crystal; functional; remark; result
amorphous GeSiAsSe (atomic ratio Ge:Si:As:Se = 42:10:13:35); ML-HSE06 hybrid DFT; a learned potential made the glass; predicted E_gap (excl. tail states) 1.69 eV
amorphous Si–Mg–O–N (27.6 at.% Si, 13 at.% Mg, 42.2 at.% O and 17.2 at.% N); ML-HSE06 hybrid DFT; a learned potential made the glass; predicted band gap including tail states 4.39 eV
amorphous SiAsSbSe (atomic ratio Si:As:Sb:Se = 7:6:10:77); ML-r²SCAN+D3; a learned potential made the glass; predicted E_gap (excl. tail states) 1.48 eV
amorphous Si90La10 oxynitride with 23% N; ML-HSE06 hybrid DFT; a learned potential made the glass; predicted band gap including tail states 4.64 eV
amorphous Sb14As17Te69; ML-r²SCAN+D3; a learned potential made the glass; predicted E_gap (excl. tail states) 0.89 eV
amorphous Ge–Y–O (28.8 at.% Ge, 5.5 at.% Y and 65.8 at.% O); ML-HSE06 hybrid DFT; a learned potential made the glass; predicted band gap including tail states 4.70 eV
amorphous Si–Ta–Al–O–N (16.4 at.% Si, 13 at.% Ta, 4.8 at.% Al, 51.9 at.% O and 13.8 at.% N); ML-r2SCAN meta-GGA; a learned potential made the glass; predicted band gap including tail states 2.73 eV
amorphous GaSiSbTeS (atomic ratio Ga:Si:Sb:Te:S = 7:19:4:50:20); ML-r²SCAN+D3; a learned potential made the glass; predicted E_gap (excl. tail states) 1.36 eV
amorphous Si40Mg33Y27 oxide; ML-r2SCAN meta-GGA; a learned potential made the glass; predicted band gap including tail states 4.44 eV
amorphous Si74Mg26 oxide; ML-r2SCAN meta-GGA; a learned potential made the glass; predicted band gap including tail states 4.45 eV
amorphous Si–Al–O–N (28.4 at.% Si, 7.1 at.% Al, 58.7 at.% O and 5.8 at.% N); ML-r2SCAN meta-GGA; a learned potential made the glass; predicted band gap including tail states 4.32 eV
amorphous Al–Si–Mg–O (17.9 at.% Al, 16.4 at.% Si, 3 at.% Mg and 62.7 at.% O); ML-r2SCAN meta-GGA; a learned potential made the glass; predicted band gap including tail states 4.41 eV
amorphous AsSbTe (atomic ratio As:Sb:Te = 49:6:45); ML-HSE06 hybrid DFT; a learned potential made the glass; predicted E_gap (excl. tail states) 1.33 eV
amorphous As29Se71; ML-HSE06 hybrid DFT; a learned potential made the glass; predicted E_gap (excl. tail states) 2.16 eV
amorphous Si–Mg–Sr–O–N (19.9 at.% Si, 17.3 at.% Mg, 6 at.% Sr, 44.3 at.% O and 12.5 at.% N); ML-r2SCAN meta-GGA; a learned potential made the glass; predicted band gap including tail states 3.29 eV
amorphous Se70Y26Mg4 oxynitride with 27% N; ML-r2SCAN meta-GGA; a learned potential made the glass; predicted band gap including tail states 2.53 eV
amorphous Mg62As33Al5 oxide; ML-HSE06 hybrid DFT; a learned potential made the glass; predicted band gap including tail states 4.63 eV
amorphous Al–Sn–La–O (20 at.% Al, 11.3 at.% Sn, 6.4 at.% La and 62.3 at.% O); ML-r2SCAN meta-GGA; a learned potential made the glass; predicted band gap including tail states 3.39 eV
amorphous Si–Y–Ta–O (30.4 at.% Si, 1.7 at.% Y, 1.3 at.% Ta and 66.6 at.% O); ML-r2SCAN meta-GGA; a learned potential made the glass; predicted band gap including tail states 4.78 eV
amorphous Si–Ti–O–N (19.8 at.% Si, 14.4 at.% Ti, 60.5 at.% O and 5.3 at.% N); ML-r2SCAN meta-GGA; a learned potential made the glass; predicted band gap including tail states 2.58 eV
amorphous Al–Ta–Si–La–O (18.5 at.% Al, 11.2 at.% Ta, 3.1 at.% Si, 2.1 at.% La and 65.1 at.% O); ML-r2SCAN meta-GGA; a learned potential made the glass; predicted band gap including tail states 3.90 eV
amorphous Si–Ti–Mg–O–N (31.2 at.% Si, 3.8 at.% Ti, 3.5 at.% Mg, 37.5 at.% O and 24 at.% N); ML-HSE06 hybrid DFT; a learned potential made the glass; predicted band gap including tail states 3.13 eV
amorphous As92Y6Ti2 oxide; ML-r2SCAN meta-GGA; a learned potential made the glass; predicted band gap including tail states 3.25 eV
amorphous As68Y32 oxynitride with 8% N; ML-r2SCAN meta-GGA; a learned potential made the glass; predicted band gap including tail states 3.23 eV